Machine-learning estimates, not calculations

[estimated r2SCAN] GaSb, Bi interstitial in charge state +1, zinc-blende: migration barrier = 1.02 eV
[ML-estimated HSE06] θ-Al2O3, complex of carbon substituting for oxygen and strontium on the aluminum site: binding energy of the complex formed via C_O(+4) + Sr_Al(+1) → C_O–Sr_Al(+5) = 3.59 eV
[ML-HSE06] zinc-blende GaP (F-43m), Cl_P-P_i pair: stabilization energy of the pair in Cl_P(+2) + P_i(-1) → Cl_P–P_i(+1) = 1.83 eV
[ML-estimated HSE06] wurtzite AlN, nearest-neighbour pair of Sr occupying one Al site and the N_i defect: fixed-charge binding energy for Sr_Al(-1) + N_i(+1) → Sr_Al–N_i(0) = 1.15 eV